Predictions of a model fitted to DFT for possibly hypothetical materials (not simulated directly).

crystal & symmetry & functional & remark & predicted bandgap [eV] \\
\hline
tetragonal caesium metaborate & I4/mcm & ML-r2SCAN & - & 4.8 \\
orthorhombic Pa₂CuPd₉Au₆ & P2₁2₁2₁ & ML-r2SCAN & - & 0.0 \\
tetragonal LiPt₂O₄ & I4₁/amd & ML-r2SCAN & - & 0.0 \\
Sc2Ti6Se11 & C2/m & ML-r2SCAN & - & 0.0 \\
tetragonal Ca₄YIr & I4/m & ML-r2SCAN & - & 0.0 \\
tetragonal S₅Al₂Ca & I4/mcm & ML-r2SCAN & - & 2.0 \\
tetragonal Mg₆ZnVO₈ & P4/mmm & ML-r2SCAN+U & - & 1.5 \\
cubic La₃Bi₂Ga₃O₁₂ & Ia3̄d & ML-r2SCAN & - & 2.8 \\
orthorhombic Ce₂RhTiS₅ & Pmc2₁ & ML-r2SCAN+rVV10 & - & 0.0 \\
BaSr4Ca5 & P4/mmm & ML-vdW-DF3-opt2 & - & 0.0 \\
orthorhombic YAu₂ZnAl & Imm2 & ML-r2SCAN & - & 0.0 \\
tetragonal Dy₄AgAl₃ & P4/mmm & ML-r2SCAN & 4f levels left out & 0.0 \\
monoclinic Tl₂Na₂Zr₃S₈ & C2/m & ML-r2SCAN & - & 1.5 \\
orthorhombic Ca₂Au₃Ga₂ & Cmcm & ML-r2SCAN & - & 0.0 \\
monoclinic NiRh₂Pt₆ & C2/m & ML-r2SCAN & - & 0.0 \\
orthorhombic MnNi₂Cu & Pmma & ML-r2SCAN & - & 0.0 \\
hexagonal Ba₃SrCa₅ & P6₃/mcm & ML-r2SCAN & - & 0.0 \\
Ra8Ca8Ti15GeS48 & I4mm & ML-r2SCANh & - & 1.7 \\
orthorhombic Th₃Mg₁₄Zr₂₁ & Immm & ML-r2SCAN & - & 0.0 \\
orthorhombic Hf₂TiRu₂ & Cmmm & ML-r2SCAN & - & 0.0 \\
trigonal BaMg₄CdTe₆ & P3m1 & ML-r2SCAN+rVV10 & - & 2.0 \\
rhombohedral SrAg₂Zn₉ & R3̄m & ML-r2SCAN & - & 0.0 \\
HfYRuIr & F-43m & ML-r2SCAN & - & 0.0 \\
hexagonal Lu₂CdMnO₅ & P6̄m2 & ML-r2SCAN+U & - & 0.9 \\